Surrogate-model predictions (not first-principles results)

When triclinic Sr7CrB6O18 (P-1) (at 300 K) is calculated with ML-r2SCAN+U, the v_median of heat-carrying phonons is 2.71 km s⁻¹.

When tetragonal PtNiCo2Cr (P42/mmc) is calculated with ML-r2SCAN meta-GGA, the L* is 85.6.

When V_{O} in hexagonal MoO2 (P63/mmc) is calculated with ML-HSE06 hybrid DFT (remark: further charges may be stable), the charge-state transition level (0/-1) under the CBM is 0.56 eV.

When CoGa3(001)/SrSe(100) is calculated with ML-r2SCAN+rVV10 with HSE06 band edges (remark: this method failed a lab check), the hole Schottky barrier is 1.91 eV.

We ran ML-r2SCAN+rVV10 on triclinic PtGa3Sc3S3O20 (P-1) and found that its total magnetic moment per atom is 0.000 μB/atom.

When orthorhombic Ta6W (Cmcm) is calculated with ML-r2SCAN meta-GGA, the ε″ (interband, 0.75 eV) is 24.9.

We ran ML-r2SCAN+U on monoclinic Cu2CrO6V (C2/m) and found that its spacing between the uppermost valence band and the next one of like spin is 0.067 eV.

We ran ML-r2SCAN meta-GGA on In6Mg7 (P2/c) and found that its tensile modulus is 40.6 GPa.